Please note that all values here are machine-learned estimates of the indicated method's results, not actual calculations or measurements. Some random noise has been added.

If surrogate r2SCAN is used for Co at an interstitial site at an interface site in the Lu3Si5 (AlB2 type with ordered vacancies)/Si(111) stack (remark: an idealized interface), the resulting segregation energy (minimum dopant energy over interface sites minus its energy within the semiconductor) is about -1.7 eV.
The table lists the surrogate HSE06 pair dissociation energy (energy needed to split the neutral pair into isolated neutral defects) for the nearest-neighbour pair of Ta occupying one Si site and the Li_Si substitutional defect in Si as 3.72 eV.
System: interstitial Co with La occupying one Y site as its nearest neighbour in Y2O3 (Ia-3); functional: surrogate HSE06; binding energy (drop in energy from two distant neutral defects to one neutral pair): 0.6 eV.
Surrogate HSE06 puts the neutral-pair binding energy (positive when the pair is more stable than its separate neutral parts) for the B_i defect in the first coordination shell of substitutional Mn on the Zr site in monoclinic ZrO2 at 5.36 eV.
For one As atom in place of a host Si atom and the Ca_Si substitutional defect on neighbouring sites in Si (Fd-3m) (remark: all defects neutral), we find the surrogate HSE06 pairwise binding energy to be about 1.97 eV.
For the relaxed interfacial work of separation for the In(101)/MnP-type NiSi(011) interface after the addition of Cr at 12.1 atoms per nm² (remark: not checked against measurements), the surrogate r2SCAN value is 2.43 J/m².
Based on surrogate r2SCAN+rVV10, the impurity-modified work of separation for Ru(0001) on Zr-ended orthorhombic perovskite-type CaZrO3(010) with 12.5 C atoms per square nanometre trapped beneath the film (remark: this method failed a lab check: a work of adhesion's change between two substrates) is estimated at 2.0 J/m2.
Here the pair binding energy for one Cr atom in place of a host Si atom next to F at a site normally held by O in SiO2 (P3221) (remark: all defects neutral) is given by surrogate HSE06 as 5.3 eV.
Going by surrogate r2SCAN, the work of separation (relaxed, with the impurity staying on whichever surface gives the lower energy) for the interface between Pt(111) and tetragonal zirconia-type HfO2(101) containing 1.3e15 Zr atoms per square centimetre (remark: not checked against measurements) should be about 0.42 J/m².
Property: segregation energy (final minus initial energy as the dopant leaves the semiconductor interior for the best interface site); system: a substitutional In atom placed at the TiB (relaxed from COD 9008946)-on-Si(001) interface (remark: an idealized interface); surrogate r2SCAN value: -1.5 eV.
